Compound & Space group & Functional & Result \\
\hline
SrCdBe2O4 & P21 & ML-r2SCAN meta-GGA & net moment 0.000 μB/atom \\
Br$_8$SrTl$_2$ & C2/m & ML-r²SCAN+rVV10 & estimated least direct gap 1.77 eV \\